Estimated by a model fitted to DFT

LaZn5(0001)/Ca4As2O(001) interface | surrogate r2SCAN+rVV10 (remark: this method failed a lab check: work of separation) | work of separation: 1.25 J/m²
TiN(100)/tetragonal YSi2(001) interface | surrogate r2SCAN+rVV10 | work of separation: 1.26 J/m²
Pm-3m ScPd3(111) on P6/mmm BaAg5(0001) | surrogate r2SCAN+rVV10 | work of separation: 2.55 J/m²
LiPd(10-10)/Ru(10-11) interface | surrogate r2SCAN+rVV10 | work of separation: 3.79 J/m²
BeS(110)/InGaAs2(100) [zincblende (110)] interface | surrogate r2SCAN+rVV10 | work of separation: 0.25 J/m²
Ni(001) on LaScO3(100) (orthorhombic perovskite structure) | surrogate r2SCAN+rVV10 (remark: this method failed a lab check: a work of adhesion's change between two substrates) | work of separation: 1.79 J/m²
Ti2AlC(0001)/ThIr5(11-21) interface | surrogate r2SCAN+rVV10 | work of separation: 5.43 J/m²
Au(001)/PbO(001) (litharge structure) | surrogate r2SCAN+rVV10 (remark: this method failed a lab check: a work of adhesion's change between two substrates) | work of separation: 0.93 J/m²